Properties predicted by machine learning for possibly hypothetical materials (not first-principles results).

ScAlO3(110) [Pnma] deposited on Bi12SiO20(110) [I23] was studied in ML-r2SCAN+rVV10 (remark: this method failed a lab check), where its work of interfacial separation equals 1.4 J/m².
Within ML-r2SCAN+rVV10, AlIn2GaFeTe4S (P4) (temperature: 300) is found to have a direction-averaged phonon thermal conductivity of the isotopically pure crystal at 300 K from the Boltzmann transport equation with r2SCAN of 1.9 W/mK.